Surrogate-model predictions

With estimated r2SCAN+rVV10, we obtain for the Fe(100)/NiAl(110) interface an interface separation energy of 3.6 J/m2. With estimated r2SCAN+rVV10, we obtain for the Ta2AlC(0001)/Zr5Al3C(10-10) interface an interface separation energy of 4.4 J/m2. With estimated r2SCAN+rVV10, we obtain for Al(111) on a TaN-ended TaN(0001) (ε-TaN type) substrate (remark: this method has passed no lab check, and failed one on pairs that react) a work of interfacial separation per unit area of 2.2 J/m2. With estimated r2SCAN+rVV10, we obtain for the Ag3AsSe3(11-20)/KDyS2(0001) interface an interface separation energy of 0.4 J/m2. Calculations on the LaH2(111)/Si(111) interface with estimated r2SCAN+rVV10 (remark: this method failed a lab check: work of separation) yield an interface separation energy of 2.8 J/m2. Calculations on the Nb3B2(110)/InTe(100) interface with estimated r2SCAN+rVV10 yield an interface separation energy of 2.5 J/m2. Calculations on P63/mmc Ta2AlC(0001) on Im-3m Cr(111) with estimated r2SCAN+rVV10 yield an interface separation energy of 4 J/m2. With estimated r2SCAN+rVV10, we obtain for the TiS3(001)/B(11-20) interface an interface separation energy of 2.4 J/m2.